Estimated by a model fitted to DFT

* Pm-3m LuMg(111) on Fd-3m YIr2(111): estimated r2SCAN+rVV10 work of separation W_sep 4.59 J/m²
* Ca(111) on VC(110) (rock salt structure): estimated r2SCAN+rVV10 (remark: this method has passed no lab check, and failed one on pairs that react) work of separation W_sep 3.17 J/m²
* cubic SrTiO3(100) on tetragonal BaZrN2(001): estimated r2SCAN+rVV10 work of separation W_sep 1.4 J/m²
* trigonal PtTe2(0001) on hexagonal Hf5Al3N(0001): estimated r2SCAN+rVV10 work of separation W_sep 1.91 J/m²